Machine-learning estimates, not calculations

crystal & space group & case & functional & result \\
\hline
bulk 2H-MoS2 & - & complex of a Ta atom occupying a Mo site and a Ta_Mo substitution & surrogate HSE06 & binding energy for Ta_Mo(-1) + Ta_Mo(-1) → Ta_Mo–Ta_Mo(-2) -0.54 eV \\
wurtzite GaN & P63mc & C substituting for Ga with the F_N substitutional defect as its nearest neighbour & ML-HSE06 & complex binding energy for total charge +1 2.09 eV \\
w-AlN & - & Sn_Al substitutional defect with substitutional C on the Al site as its nearest neighbour & ML-predicted HSE06 & binding energy (positive if they attract) (C_Al(+1) + Sn_Al(+1) → C_Al–Sn_Al(+2)) -0.13 eV \\
rutile SnO2 & P42/mnm & vacant O site paired with P occupying one O site at nearest-neighbour distance & ML-predicted HSE06 & neutral binding energy 1.6 eV \\
3C-GaP & - & Be on Ga's site next to Sc on Ga's site & ML-HSE06 & binding energy (positive if they attract) (between neutral defects) 0.05 eV \\
crystalline InGaZnO4, with Ga and Zn ordered in rows & - & As at a site normally held by O directly beside Al substituting for Ga & estimated HSE06 & Fermi-level-dependent binding energy at the valence band's top 0.22 eV \\
wurtzite ZnO & - & N at an O site next to Y at a Zn site & ML-predicted HSE06 & energy lowering upon pairing, N_O(+3) + Y_Zn(+1) → N_O–Y_Zn(+4) -1.36 eV \\
m-HfO2 & - & Mn atom at an interstitial site beside a vacant O site & ML-predicted HSE06 & binding energy (positive if they attract) (v_O(-1) + Mn_i(-1) → v_O–Mn_i(-2)) 1.04 eV \\
silicon & - & Li_Si-Cr_i complex & ML-HSE06 & defect-pair binding energy for Li_Si(-1) + Cr_i(+1) → Li_Si–Cr_i(0) 1.68 eV \\
zinc-blende GaSb & F-43m & C substituting for Ga and a single Be interstitial side by side & ML-HSE06 & complex binding energy for total charge 0 1.39 eV \\
monoclinic ZrO2 & - & C on Zr's site next to interstitial O & ML-estimated HSE06 & binding energy with the Fermi level at the conduction band's bottom -0.47 eV \\
zinc-blende CdTe & - & N interstitial in the first coordination shell of a single Na interstitial & surrogate HSE06 & stabilization energy of the pair in N_i(0) + Na_i(+1) → N_i–Na_i(+1) 0.31 eV \\